ML-optB86b-vdW gives CsMg4SbTe3 (space group P-3m1) a ρ of 3.93 g/cm³.
ML-r2SCAN predicts that Ba₆PdAg₃ (space group P2₁/c) has a ρ of 4.87 g/cm³.
ML-r2SCAN gives LaSeBr (space group Pbca) a ρ of 5.69 g/cm³.
ML-r2SCAN+rVV10 predicts that Ca₂AgPt (space group R3m) has a ρ of 6.29 g/cm³.